# Learned estimates of DFT results for possibly hypothetical materials (not calculations)

melt-quenched amorphous As$_{37}$Ga$_{7}$Se$_{56}$ by ML-r2SCAN+D3 (remark: a learned potential made the glass) -> estimated bandgap without tail states 1.60 eV
BL RhNiSe$_{4}$ by ML-r2SCAN+rVV10 (remark: this method failed a lab check) -> work of separation W$_{sep}$ 0.672 J/m^2
diyttrium tritelluride [No. 70], As$_{\mathrm{Te}}$ by ML-DD-RSH-CAM (remark: further charges may be stable) -> acceptor ionization energy (0/-) 0.21 eV
4H-SiC/a-Al$_{0.6}$Hf$_{0.4}$O$_{2.3}$ interface by ML-r2SCAN with hybrid band edges (remark: a learned potential made the glass; this method failed a lab check) -> E$_{c}$(Al$_{0.6}$Hf$_{0.4}$O$_{2.3}$) - E$_{c}$(4H-SiC) 1.20 eV